Machine-learning estimates, not calculations

surrogate r2SCAN run on β-Si3N4, mobile interstitial Ge in charge state +4 finished: long-range migration barrier = 0.47 eV
surrogate HSE06 run on zinc-blende GaAs, indium replacing a gallium atom paired with molybdenum at a gallium site finished: binding energy evaluated at the valence band's top = -0.01 eV
ML-r2SCAN run on wurtzite ZnO, -1 state of La(Zn) diffusing via V(Zn) finished: rate-limiting migration barrier = 1.57 eV
surrogate HSE06 run on monoclinic ZrO2, complex of Fe substituting for Zr and Ti replacing a Zr atom finished: stabilization energy of the pair in Fe_Zr(-2) + Ti_Zr(0) → Fe_Zr–Ti_Zr(-2) = 0.19 eV
ML-estimated HSE06 run on germanium, Sb substituting for Ge with a single Co interstitial as its nearest neighbour finished: binding energy for Sb_Ge(+1) + Co_i(+1) + 2 e⁻ → Sb_Ge–Co_i(0) = -0.15 eV
ML-predicted HSE06 run on 4H-SiC, As substituting for Si and the Zr-on-Si substitution side by side (remark: shallow levels aren't counted) finished: thermodynamic +1/0 level above the valence band = 2.53 eV
ML-estimated HSE06 run on monoclinic HfO2, Cu_Hf substitution paired with interstitial Li finished: binding energy (positive if they attract) (Cu_Hf(-3) + Li_i(+1) → Cu_Hf–Li_i(-2)) = 1.97 eV
estimated HSE06 run on cubic InP [F-43m], single F atom replacing P paired with the P interstitial at nearest-neighbour distance (remark: shallow levels aren't counted) finished: energy of the +1/0 transition above the valence band top = 1.11 eV
surrogate HSE06 run on bulk 2H-WSe2, first-neighbour pair formed by Ca occupying one W site and a vacant Se site (remark: shallow levels aren't counted) finished: transition level for -2/-3 relative to the VBM = 1.06 eV
surrogate HSE06 run on diamond cubic Si [Fd-3m], Ag on Si's site next to Pd on Si's site finished: neutral binding energy = 1.58 eV
surrogate HSE06 run on cubic BN, B_i defect and Li at an interstitial site on neighbouring sites finished: pair binding energy for a Fermi level at the conduction band's bottom = 3.29 eV
estimated HSE06 run on HfZrO4 [Pc], Ba occupying one Hf site as a nearest neighbour of an interstitial N atom, an ordered alloy (remark: shallow levels aren't counted) finished: (+1/0) level measured from the valence band maximum = 1.67 eV